Estimates, from a fitted model

For each compound: ML-estimated highest zone-center phonon frequency [cm-1]; ML-estimated thermal conductivity λ [W/(m K)]; ML-estimated heat of formation [eV per atom]
RbGdSb4Se5S3 = 294 0.53 -0.75
Nd(NaO)$_{3}$ = 501 2.87 -2.37
RbB = 882 10.7 0.12
RbLiV2O6 = 1018 1.71 -2.43